Estimated by a model fitted to DFT

{"compound": "rutile tin dioxide", "system": "Ba–S complex (Ba_Sn–S_O)", "method": "estimated DFT-HSE06", "pair binding energy ((Ba_Sn–S_O)^0 from Ba_Sn^2- + S_O^2+, positive means attraction) [eV]": 2.47}
{"compound": "anatase (titanium dioxide)", "system": "Cl–S complex (Cl_O–S_O)", "method": "ML-predicted DFT-HSE06", "pair binding energy ((Cl_O–S_O)^+ from Cl_O^+ + S_O^0, positive means attraction) [eV]": -0.02}
{"compound": "diamond cubic silicon", "space_group": "Fd-3m, No. 227", "system": "Li–Ni complex (Li_i–Ni_i)", "method": "surrogate DFT-HSE06", "pair binding energy (Fermi level at the valence band maximum, positive means attraction) [eV]": 0.08}
{"compound": "h-BN", "space_group": "P63/mmc", "system": "Zr on B's site next to interstitial Co", "method": "ML-predicted DFT-HSE06", "pair binding energy (Fermi level at the conduction band minimum, positive means attraction) [eV]": 1.43}
{"compound": "hexagonal La2O3", "space_group": "P-3m1", "system": "interstitial Cl next to interstitial Cl", "method": "ML-estimated DFT-HSE06", "pair binding energy (neutral pair from neutral constituents, positive means attraction) [eV]": 0.84}
{"compound": "wurtzite gallium nitride", "space_group": "P63mc, No. 186", "system": "Nb–vacancy complex (Nb_Ga–Vac_Ga)", "method": "surrogate DFT-HSE06", "pair binding energy (neutral pair from neutral constituents, positive means attraction) [eV]": 4.36}
{"compound": "monoclinic hafnium oxide", "space_group": "P21/c, No. 14", "system": "As–Nb complex (As_Hf–Nb_Hf)", "method": "surrogate DFT-HSE06", "pair binding energy (Fermi level in the middle of the gap, positive means attraction) [eV]": 0.07}
{"compound": "α-quartz germanium dioxide", "space_group": "P3121, No. 152", "system": "N_i diffusion, q=0", "method": "ML-predicted DFT-HSE06", "migration barrier [eV]": 1.46}
{"compound": "rock-salt titanium nitride", "space_group": "Fm-3m, No. 225", "system": "migration of the In_N–Vac_N pair", "method": "ML-estimated DFT-r2SCAN", "migration barrier [eV]": 3.87}
{"compound": "beta-Ga2O3", "space_group": "C2/m", "system": "K on Ga's site next to a vacancy of Ga", "method": "ML-estimated DFT-HSE06", "remark": "shallow levels aren't counted", "(2−/3−) triple acceptor level above the valence band [eV]": 2.7}
{"compound": "monoclinic zirconia", "space_group": "P21/c, No. 14", "system": "B–Sb complex (B_Zr–Sb_Zr)", "method": "ML-estimated DFT-HSE06", "remark": "shallow levels aren't counted", "(2+/+) double donor level above the valence band [eV]": 0.59}
{"compound": "wurtzite zinc oxide", "space_group": "P63mc, No. 186", "system": "In–Se complex (In_Zn–Se_O)", "method": "ML-estimated DFT-HSE06", "pair binding energy ((In_Zn–Se_O)^+ from In_Zn^+ + Se_O^0, positive means attraction) [eV]": -0.08}